Estimates for ideal, clean interfaces

{"formula": "silver(111) [Fm-3m]/trinickel diselenide (10-11) [R32] interface", "xc": "ML-estimated r2SCAN+rVV10", "work of separation [J m⁻²]": 1.2}
{"formula": "Cmcm ZrSi2(001) on Fm-3m CsF(100)", "xc": "ML-estimated r2SCAN+rVV10", "remark": "this method failed a lab check: work of separation", "work of separation [J m⁻²]": 0.6}
{"formula": "AuSn₄(010) [Ccce]/vanadium phosphide (10-10) [P6₃/mmc] interface", "xc": "ML-estimated r2SCAN+rVV10", "work of separation [J m⁻²]": 1.3}
{"formula": "RbHoSe₂(10-11) [R-3m]/CaMg₂Sb₂(0001) [P-3m1] interface", "xc": "ML-estimated r2SCAN+rVV10", "work of separation [J m⁻²]": 0.5}